ML estimates for materials that may not exist (not simulated directly).

When the (112) face of Fe30In5Al3Te2 (space group P4/mmm) is calculated with ML-r2SCAN, the adsorption energy of O by r2SCAN is -1.09 eV.
We ran ML-r2SCAN on the (10-14) surface of GaV3O9 (space group P63/m) and found that its adsorption energy of CH3 by r2SCAN is 0.35 eV.
We ran ML-RPBE on the (201) face of Fe3B2 (space group P4/mbm) and found that its adsorption energy of O by RPBE is -0.65 eV.
When the (001) face of Ru4Nb (space group P4/mcc) is calculated with an ML model of the study of adsorption in HSE06 (starting from r2SCAN+rVV10's structures), the adsorption energy of CO by HSE06 is -2.20 eV.
We ran ML-r2SCAN on the (001) face of MgYSi (space group Pnma) and found that its adsorption energy of CO by r2SCAN is -1.90 eV.
We ran an ML model of the study of adsorption in HSE06 (starting from r2SCAN+rVV10's structures) on the (0001) surface of Pd7Sc2As12Mo8Se8S32 (space group R3m) and found that its adsorption energy of Cl by HSE06 is 0.61 eV.
We ran ML-BEEF-vdW, on RPBE's structures on the (01-13) surface of MnNi2Ge2 (space group P-3m1) and found that its adsorption energy of S by BEEF-vdW is -1.26 eV.
When the (010) surface of Lu2Ni2Pd (space group Cmmm) is calculated with ML-r2SCAN, the adsorption energy of CO by r2SCAN is -1.99 eV.